Output of a DFT surrogate

We ran ML-r2SCAN on the interface between ZrAg and H-terminated diamond (111) and found that its interfacial energy per unit area (γ_int) is 0.1 J m⁻².
When the interface between cobalt aluminide and boron arsenide (001) is calculated with ML-r2SCAN, the interfacial energy per unit area (γ_int) is 1.5 J m⁻².
When the interface between ScIn3 and boron phosphide (110) is calculated with ML-r2SCAN, the interfacial energy per unit area (γ_int) is 1.2 J m⁻².
When the interface between platinum monogermanide and O-terminated diamond (111) is calculated with ML-r2SCAN, the interfacial energy per unit area (γ_int) is -2.1 J m⁻².
We ran ML-r2SCAN on the interface between Pt3Te4 and InGaAs2 (110) and found that its interfacial energy per unit area (γ_int) is 0.5 J m⁻².
When the interface between HfRu and Ga2AsP (110) is calculated with ML-r2SCAN, the interfacial energy per unit area (γ_int) is 1.0 J m⁻².
When the interface between yttrium dodecaboride and boron arsenide (110) is calculated with ML-r2SCAN, the interfacial energy per unit area (γ_int) is 1.8 J m⁻².
We ran ML-r2SCAN on ScNi2 on Si(001), with segregated Sb and found that its interfacial energy per unit area (γ_int) is 0.1 J m⁻².
When the interface between tantalum disilicide and cadmium telluride (001) is calculated with ML-r2SCAN, the interfacial energy per unit area (γ_int) is 1.6 J m⁻².
We ran ML-r2SCAN on the interface between Cu2As and CdZnTe2 (110) and found that its interfacial energy per unit area (γ_int) is 0.5 J m⁻².
When the interface between copper dialuminide and O-terminated diamond (110) is calculated with ML-r2SCAN, the interfacial energy per unit area (γ_int) is -3.8 J m⁻².
We ran ML-r2SCAN on the interface between hafnium monosilicide and gallium antimonide (001) and found that its interfacial energy per unit area (γ_int) is 1.2 J m⁻².
We ran ML-r2SCAN on the interface between LaPt2 and zinc telluride (001) and found that its interfacial energy per unit area (γ_int) is 0.0 J m⁻².
When the interface between Ti3Au and gallium nitride (000-1) is calculated with ML-r2SCAN, the interfacial energy per unit area (γ_int) is -0.5 J m⁻².
When the interface between titanium silicon carbide and diamond (111) is calculated with ML-r2SCAN, the interfacial energy per unit area (γ_int) is 0.7 J m⁻².
When the interface between dizirconium silicide and 3C-SiC (110) is calculated with ML-r2SCAN, the interfacial energy per unit area (γ_int) is 2.1 J m⁻².